Surrogate-model predictions

1. Nb₆C₅(021)/rhombohedral MoS₂(0001): ML-predicted r2SCAN+rVV10 (remark: this method failed a lab check: work of separation) ideal work of separation 1.06 J/m^2
2. CaTi₂O₄(001)/NbP(001): ML-predicted r2SCAN+rVV10 ideal work of separation 2.49 J/m^2
3. Pm-3n W(100) on P42/mnm TaO2(110): ML-predicted r2SCAN+rVV10 ideal work of separation 2.67 J/m^2
4. Fm-3m LiBr(110) on Pnma YFeO3(100): ML-predicted r2SCAN+rVV10 ideal work of separation 1.14 J/m^2
5. I-43d Y2C3(100) on C2/m Al2O3(100): ML-predicted r2SCAN+rVV10 (remark: this method failed a lab check: work of separation) ideal work of separation 1.03 J/m^2
6. CdP₂(100)/Cs₂SnCl₆(100): ML-predicted r2SCAN+rVV10 ideal work of separation 0.23 J/m^2
7. CoSi₂(111)/SrZn₂As₂(101̄1): ML-predicted r2SCAN+rVV10 (remark: this method failed a lab check: work of separation) ideal work of separation 1.04 J/m^2
8. LiGa(110)/V(110): ML-predicted r2SCAN+rVV10 ideal work of separation 3.39 J/m^2